Estimates for ideal, clean interfaces

Task: estimate the ML-estimated r2SCAN+rVV10 result for cubic gallium phosphide (110) deposited on tetragonal copper gallium sulfide (101).
Answer: work of separation 0.8 J m-2

Q: What does ML-estimated r2SCAN+rVV10 give for orthorhombic strontium pyrotantalate (010) deposited on orthorhombic Ca₃SiO (001)?
A: The work of separation is 1.3 J m-2.

Q: What does ML-estimated r2SCAN+rVV10 give for orthorhombic dinickel germanide (001) deposited on columbite magnesium niobate (100) (remark: this method failed a lab check: work of separation)?
A: The work of separation is 1.4 J m-2.

Q: What does ML-estimated r2SCAN+rVV10 give for orthorhombic diniobium carbide (011) deposited on oP₁₀-CrB₄ (100)?
A: The work of separation is 4.5 J m-2.